RaAl$_{2}$SiO$_{3}$N$_{2}$ (P2$_{1}$2$_{1}$2$_{1}$, no. 19) was studied in ML-r2SCAN, where its square of the largest thickness-shear coupling factor k equals 0.3 %.
Li$_{16}$Al$_{15}$B (Fm$\bar{3}$m, no. 225) was studied in ML-r2SCAN, where its DOS at the Fermi level equals 0.176 per eV per atom.